A fitted model's guesses for real and hypothetical materials.

ML-r2SCAN predicts that CaBe3Zn4S8 (P21, monoclinic) (remark: without LO-TO splitting) has a highest zone-center phonon of 566 cm⁻¹.

ML-r2SCAN gives BaCoAm2S5 (I4/mcm, tetragonal) a predicted band gap of 0.0 eV.